# Estimates from a network trained on simulations for materials that may not exist (not simulated directly)

[ML-DFT (r2SCAN)] tetragonal Fr₄NiPtBi₄ intermetallic in I4₁/a: G-modulus = 5 GPa
[ML-DFT (r2SCAN)] monoclinic titanium carbide Ti₁₀C₉ in C2/c: G-modulus = 185 GPa
[ML-r2SCAN+rVV10] monoclinic strontium tin selenide SrSnSe₂ in C2/c: G-modulus = 22 GPa
[ML-DFT (r2SCAN)] orthorhombic scandium vanadium boride ScVB₃ in Cmcm: G-modulus = 222 GPa